1. LaY2Ni8Pt4 (No. 17): ML-DFT-r2SCAN enthalpy of formation -0.56 eV/atom